Estimates for ideal, clean interfaces

a film of Ta(110) on W2B(101) was studied in surrogate r2SCAN+rVV10 (remark: this method has passed no lab check, and failed one on pairs that react), where its W_sep equals 5.8 J m⁻². Within surrogate r2SCAN+rVV10, Pt3Te4(0001) deposited on LaRh2(111) is found to have a W_sep of 1.8 J m⁻². Within surrogate r2SCAN+rVV10, Im-3m Na(110) on Immm Li2PdO2(001) (remark: this method failed a lab check: work of separation) is found to have a W_sep of 0.8 J m⁻². Within surrogate r2SCAN+rVV10, P63/mcm Sc5Si3(0001) on P63/mmc Ti2GaN(0001) is found to have a W_sep of 3.8 J m⁻².